Neural-network predictions (not simulated directly)

The (210) surface of Ba2MgTe3 [Pnma] was studied in ML-r²SCAN, where its ionization potential (IP) equals 4.69 eV.
Within ML-r2SCAN+rVV10, rhombohedral CuGaO2(01-12) grown on cubic antiperovskite Sr3BiN(110) (remark: this method failed a lab check) is found to have a work of interfacial separation of 0.78 J/m2.
Within ML-r2SCAN+rVV10, the Os(10-10)–monolayer PbI2 interface is found to have an unrelaxed W_sep of 0.85 J/m2.
RbAuMgSe2 [Cmme] was studied in ML-r2SCAN+rVV10, where its hole effective mass m_p* equals 0.68 m0.
Rb5BiCl8 [Cmmm] was studied in ML-r2SCAN+U+rVV10, where its hole effective mass m_p* equals 7.5 m0.
amorphous 67.4SiO2·21.8MgO·3.6La2O3·7.3ZrO2 was studied in ML-r2SCAN+rVV10 (remark: a learned potential made the glass), where its modulus of elasticity in tension equals 79 GPa.
Within ML-r2SCAN+U, double perovskite Ca2FeSbO6 (remark: without LO-TO splitting) is found to have a maximum zone-center phonon frequency (no LO-TO splitting) of 737 cm^-1.
SrLaMnVO6 [P1] was studied in ML-r2SCAN+U, where its hole effective mass m_p* equals 3.9 m0.
CdSbO2Cl [P21/m] was studied in ML-HSE, where its estimated band gap equals 3.44 eV.
Ni on Sr's site in SrCuTeF [P4/nmm] was studied in ML-r2SCAN with HSE06 band edges (remark: further charges may be stable), where its acceptor ionization energy (0/-1) equals 0.75 eV.
Within ML-HSE06 + SOC, the Ga0.1875In0.8125As/In0.1875Al0.75Ga0.0625As heterojunction, (110) orientation, at the in-plane lattice constant of Zn0.125Mg0.875Se (remark: this method failed a lab check) is found to have a VBO (In0.8125Ga0.1875As − In0.1875Al0.75Ga0.0625As) of 0.46 eV.
Within ML-r²SCAN, Mo with Sb in solid solution (600 K) is found to have a Gibbs free energy of grain boundary segregation of -1.13 eV.